Estimates for ideal, clean interfaces

According to estimated r²SCAN+rVV10, P6/mmm HfB₂(112̄0) deposited on P4₂/mnm MoO₂(001) has a work of separation per unit area of 3.04 J/m². According to estimated r²SCAN+rVV10, Fm-3m ZrN(100) on Pnma LaBO3(101) (remark: this method failed a lab check: work of separation) has a work of separation per unit area of 1.18 J/m². At the estimated r²SCAN+rVV10 level, Fm-3m Ca(111) on I4/mmm Na4OI2(001) (remark: this method failed a lab check: work of separation) shows a work of separation per unit area of 0.19 J/m². According to estimated r²SCAN+rVV10, R3̄m LiPb(101̄1) deposited on Pm3̄m NdZn(100) has a work of separation per unit area of 2.09 J/m². According to estimated r²SCAN+rVV10, R3m GeTe(112̄0) deposited on P4₂/nmc HfO₂(100) has a work of separation per unit area of 0.68 J/m². According to estimated r²SCAN+rVV10, Cmcm ZrSi(010) deposited on Fd3̄m Si(100) (remark: this method failed a lab check: work of separation) has a work of separation per unit area of 3.32 J/m². At the estimated r²SCAN+rVV10 level, Fm3̄m ThGe(100) deposited on Pm3̄m PrB₆(111) shows a work of separation per unit area of 1.65 J/m². At the estimated r²SCAN+rVV10 level, P2₁/m TaSe₃(001) deposited on Cmc2₁ Ge₂ON₂(110) (remark: this method failed a lab check: work of separation) shows a work of separation per unit area of 0.47 J/m². At the estimated r²SCAN+rVV10 level, P-3m1 TiSe2(0001) on R-3m RbHoO2(0001) (remark: this method failed a lab check: work of separation) shows a work of separation per unit area of 0.41 J/m². According to estimated r²SCAN+rVV10, Cmcm NbB(010) deposited on Fm3̄m Co₂FeAl(110) has a work of separation per unit area of 4.23 J/m². At the estimated r²SCAN+rVV10 level, Pm-3m YZn(111) on R-3c NaNO3(0001) (remark: this method failed a lab check: work of separation) shows a work of separation per unit area of 2.09 J/m². At the estimated r²SCAN+rVV10 level, Pnma Ir₂Si(001) deposited on Pna2₁ ZnSiN₂(100) (remark: this method failed a lab check: work of separation) shows a work of separation per unit area of 2.29 J/m². According to estimated r²SCAN+rVV10, Fm3̄m YB₁₂(100) deposited on P6₃/mmc Hf(0001) has a work of separation per unit area of 5.23 J/m². According to estimated r²SCAN+rVV10, Pnma LaAsTe(101) deposited on P4/nbm BaAl₂Te₄(100) has a work of separation per unit area of 0.32 J/m². At the estimated r²SCAN+rVV10 level, I4/mcm Ta₂B(101) deposited on I4/mcm W₂B(101) shows a work of separation per unit area of 7.54 J/m². According to estimated r²SCAN+rVV10, Ga-terminated Ti₂GaC(0001) (211 MAX type) covered by NiAl(110) (remark: this method has passed no lab check, and failed one on pairs that react) has an interface separation energy of 2.75 J/m². According to estimated r²SCAN+rVV10, Fm3̄m Pt(111) deposited on I4/mcm Hf₂Ge(112) has a work of separation per unit area of 5.92 J/m². At the estimated r²SCAN+rVV10 level, Pm3̄m TmMg(100) deposited on I4₁/a SrZnF₄(001) (remark: this method failed a lab check: work of separation) shows a work of separation per unit area of 2.53 J/m². According to estimated r²SCAN+rVV10, R32 Ni₃S₂(101̄1) deposited on P3̄m1 Ag₂F(011̄1) has a work of separation per unit area of 1.12 J/m². At the estimated r²SCAN+rVV10 level, Fm-3m Pt(111) on Fm-3m LaP(100) (remark: this method failed a lab check: work of separation) shows a work of separation per unit area of 2.65 J/m². According to estimated r²SCAN+rVV10, P6₃/mmc Nb₂GaC(101̄0) deposited on Fm3̄m CoSi₂(111) has a work of separation per unit area of 2.4 J/m². At the estimated r²SCAN+rVV10 level, Ibam V₆Si₅(011) deposited on P4/mmm NbRu(101) shows a work of separation per unit area of 4 J/m². According to estimated r²SCAN+rVV10, Pnma HfSi(210) on Pnma BeAl2O4(101) (remark: this method failed a lab check: work of separation) has a work of separation per unit area of 1.51 J/m². According to estimated r²SCAN+rVV10, P4/mmm TiAl(101) deposited on F4̄3m InAs(111)A (remark: this method failed a lab check: work of separation) has a work of separation per unit area of 1.9 J/m². According to estimated r²SCAN+rVV10, I4/mmm TiAl₃(101) deposited on Pm3̄m FeRh(110) has a work of separation per unit area of 3.69 J/m². According to estimated r²SCAN+rVV10, Fddd TiSi₂(010) deposited on Pm3̄m PrMg(111) has a work of separation per unit area of 2.61 J/m². According to estimated r²SCAN+rVV10, Pmn2₁ TaIrTe₄(001) deposited on P6̄2m Pd₂Si(0001) has a work of separation per unit area of 1.21 J/m². According to estimated r²SCAN+rVV10, Fm3̄m LiI(100) deposited on I4̄2d ZnSnSb₂(100) has a work of separation per unit area of 0.16 J/m². At the estimated r²SCAN+rVV10 level, P63/mcm Zr5Al3C(10-10) on R-3m RbNdSe2(10-11) (remark: this method failed a lab check: work of separation) shows a work of separation per unit area of 1.1 J/m². At the estimated r²SCAN+rVV10 level, P3̄1m BaSb₂O₆(112̄0) deposited on Pnnm FeSe₂(001) shows a work of separation per unit area of 1.32 J/m². According to estimated r²SCAN+rVV10, Cmcm YGe(010) on P-6m2 TaN(11-20) has a work of separation per unit area of 2.97 J/m². At the estimated r²SCAN+rVV10 level, Fm-3m Ni(111) on R-3m RbTmS2(10-11) (remark: this method failed a lab check: work of separation) shows a work of separation per unit area of 1.15 J/m².